the Sn(101)/1L-antimonene contact was studied in ML-r2SCAN+rVV10, where its ideal work of separation (unrelaxed) equals 0.44 J/m2.
Within ML-hybrid DFT (HSE06), Lu$_5$Si$_9$N$_{17}$ (102) (space group P$\bar{4}$2m) (from the bulk band edges) is found to have an ionisation energy of 5.66 eV.
Within ML-DFT (r2SCAN), Ca2HgO2Br2 (space group Pm) is found to have a hole effective mass m$_h$* of 2.39 mₑ.
amorphous Hf75La19Si6 oxynitride with 44% N was studied in ML-DFT (r2SCAN) (remark: a learned potential made the glass), where its zero-frequency dielectric constant equals 23.5.
Sr$_x$Ca$_{1-x}$SnO$_3$ (x = 0.5)/Ca$_x$Pb$_{1-x}$SnO$_3$ (x = 0.5), pseudomorphic on La$_{0.5}$Bi$_{0.5}$Al$_{0.5}$Sc$_{0.5}$O$_3$(001) was studied in an ML model of a dielectric-dependent hybrid+SOC (remark: this method failed a lab check), where its conduction-band offset (Ca$_{0.5}$Pb$_{0.5}$SnO$_3$ minus Sr$_{0.5}$Ca$_{0.5}$SnO$_3$) equals 0.09 eV.
Dy$_5$S$_8$ (110) (space group C2/m) was studied in ML-r2SCAN+rVV10, where its γ$_{surf}$ equals 0.67 J/m2.
Fm$\bar{3}$m Cu(110) deposited on Fm$\bar{3}$m LiF(100) was studied in ML-r2SCAN+rVV10 with HSE06 band edges (remark: this method failed a lab check), where its n-type barrier height equals 5.32 eV.
Bi(0001) on La-ended La$_2$SiO$_5$(010) (X1 oxyorthosilicate structure) was studied in ML-r2SCAN+rVV10 (remark: this method failed a lab check), where its reversible work per unit area to separate the interface into two free surfaces equals 0.37 J/m2.
P on S's site in SrS3 (space group P-421m) was studied in ML-DD-RSH-CAM (remark: further charges may be stable), where its (0/1-) defect level above the top of the valence band equals 1.34 eV.
MgGa$_9$Al$_2$ (space group P4/mmm) was studied in ML-DFT (r2SCAN), where its ω$_p$ equals 9.36 eV.
Within ML-DFT (r2SCAN), Sr$_4$Bi$_{10}$B$_{10}$Te$_{17}$O$_{17}$ (space group P1) is found to have a clamped-ion dielectric permittivity ε(∞) of 8.9.
VPt3 on ZnO(000-1) was studied in ML-r2SCAN with HSE06 band edges (remark: this method failed a lab check), where its n-type barrier height equals 0.34 eV.
the SiO$_2$/Si$_3$Os interface was studied in ML-DFT (r2SCAN) (remark: a learned potential made the glass), where its work of separation W$_{sep}$ without relaxation equals 0.64 J/m2.
Within ML-r2SCAN+rVV10, Co(0001) on LaInO$_3$(100) (orthorhombic perovskite structure) (remark: this method failed a lab check) is found to have a reversible work per unit area to separate the interface into two free surfaces of 1.80 J/m2.
Within ML-r2SCAN+rVV10, HgS$_3$ (space group C2) is found to have a hole effective mass m$_h$* of 0.92 mₑ.
Within ML-hybrid DFT (HSE06), Sc2Ga6C3Se3S3 (space group R3m) is found to have a clamped-ion dielectric permittivity ε(∞) of 7.10.